Estimates, from a fitted model

For each compound: ML-estimated band gap energy [eV]; ML-estimated electronic dielectric constant; ML-estimated Young modulus [gigapascals]; ML-estimated dielectric constant; ML-estimated formation enthalpy [eV/atom]
GeB6Ru is 1.73, 11.0, 351, 17.0, -0.15
SrAg2GeSe4 is 1.38, 7.3, 39.7, 13.2, -0.77
Zn0.92Co0.08ICl is 3.70, 3.66, 21.7, 5.7, -1.03
Ca3In0.94Ga0.06P3 is 1.53, 8.3, 79, 16.3, -1.10
Cd3Te2Cl2 is 2.57, 5.4, 31.8, 12.3, -0.82
LiRh3PbS6 is 0.85, 11.8, 82, 19.8, -0.64
SrIF0.0564Br0.0036 is 1.74, 4.49, 27.2, 8.0, -1.69
NdGaN2 is 2.71, 6.7, 178, 22.2, -1.14